Estimated by a model fitted to DFT

{"formula": "h-BN", "sg": "P6_3/mmc", "case": "interstitial hydrogen adjacent to a phosphorus-on-boron substitution", "xc": "ML-hybrid DFT (HSE06)", "remark": "shallow levels aren't counted", "transition level above valence band (+3/+1) [eV]": 0.03}
{"formula": "alpha-quartz SiO2", "sg": "P3_221", "case": "interstitial copper adjacent to a magnesium-on-silicon substitution", "xc": "ML-estimated hybrid DFT (HSE06)", "remark": "shallow levels aren't counted", "transition level above valence band (-1/-3) [eV]": 7.49}